Q: What does ML-r2SCAN with HSE06 band edges give for Se incorporated on the P sublattice (Se_P) in Ir1 P1 Te1 (Pbca) (remark: further charges may be stable)?
A: The transition level above valence band (+1/0) is 1.4 eV.

Task: estimate the ML-DFT-HSE06 result for the (101) surface of Rb₂ZnH₄ (rubidium zinc hydride) (Pnma) (from the bulk band edges).
Answer: ionization potential 5.2 eV

Q: What does ML-DFT-r2SCAN give for a film of PdTa on a-ZrO₂ (remark: a learned potential made the glass)?
A: The unrelaxed work of separation is 2.6 J/m².

Task: estimate the ML-DFT-r2SCAN result for PrZnSn intermetallic (P6̄2m).
Answer: bulk modulus 65 GPa

Q: What does ML-r2SCAN+rVV10 give for amorphous Cr55S36Zn9 oxide (remark: a learned potential made the glass)?
A: The density is 3.7 g/cm³.

Q: What does ML-r2SCAN+rVV10 give for the tetragonal WSi₂(110)/monoclinic Pt₃Si(111̄) interface, lattice match 2 (remark: this method failed a lab check)?
A: The work of separation is 3.9 J/m².

Q: What does ML-DFT-r2SCAN give for a neutral Y-site vacancy (V_Y) in CeY₅TaN₈ (cerium yttrium tantalum nitride) (Immm) (Y-rich conditions)?
A: The formation energy is 8.5 eV.

Task: estimate the ML model of a dielectric-dependent hybrid+SOC result for SrTiO3/Ba0.5Pb0.5Hf0.25Ti0.75O3 on BiAl0.25Sc0.75O3(001) (remark: this method failed a lab check).
Answer: electron barrier from the first layer into the second -0.3 eV